Crystal & Symmetry & Functional & Ideal solar conversion efficiency of a 0.5 micron thick PV cell without phonon-assisted absorption [%] \\
\hline
C₁₀H₁₀Br₆N₂O₂Pa & P1̄ & ML-r²SCAN+rVV10 shifted to the HSE06 gap & 0 \\
C₁₈H₂₀N₂O₆S₂ & C2 & ML-r²SCAN+rVV10 shifted to the HSE06 gap & 0 \\
LaNpO₄ & P4/mmm & ML-r²SCAN shifted to the HSE06 gap & 10 \\
Ra₂SrCo₂O₆ & R3̄m & ML-r²SCAN+U shifted to the HSE06 gap & 1 \\
La₃NiAu₂F₁₈ & P1 & ML-r²SCAN shifted to the HSE06 gap & 4 \\
TlNaRe2O8 & Cc & ML-r²SCAN+rVV10 shifted to the HSE06 gap & 0 \\
C₄H₁₂S₁₄O₂ & P3̄1m & ML-r²SCAN+rVV10 shifted to the HSE06 gap & 1 \\
C₂H₈AuBrN₄O₂ & C2/c & ML-r²SCAN+rVV10 shifted to the HSE06 gap & 0 \\
Si₂₃H₁₉N₃S₂ & C2 & ML-r²SCAN+rVV10 shifted to the HSE06 gap & 10 \\
AcHBrCl & R3m & ML-r²SCAN+rVV10 shifted to the HSE06 gap & 0 \\
Rh₂Se₂S₂BrCl & C2 & ML-r²SCAN shifted to the HSE06 gap & 18 \\
Sr₂NiTeO₆ & I4/m & ML-r²SCAN shifted to the HSE06 gap & 0 \\
C₂₂H₂₀N₂O₈ & P1̄ & ML-r²SCAN+rVV10 shifted to the HSE06 gap & 1 \\
Cs3MgSr2Cl9 & P-3m1 & ML-r²SCAN+rVV10 shifted to the HSE06 gap & 0 \\
Al₄Ga₂Te₉ & R3 & ML-r²SCAN+rVV10 shifted to the HSE06 gap & 20 \\
CaPF₅ & Pbcm & ML-r²SCAN shifted to the HSE06 gap & 0 \\